Formula  Method  Remark  Ideal work of separation [J m-2]
CuAu(101) on BaF2(110) (fluorite structure)  ML-r2SCAN+rVV10  this method failed a lab check  0.41
Ta(110) on MoB(110) (α-MoB structure)  ML-r2SCAN+rVV10  this method failed a lab check  4.86
Sn(100) bonded to rock salt-type LiCl(001)  ML-r2SCAN+rVV10  this method failed a lab check  0.25
Li(110) bonded to Ti-terminated 211 MAX-type Ti2SC(0001)  ML-r2SCAN+rVV10  this method failed a lab check  2.17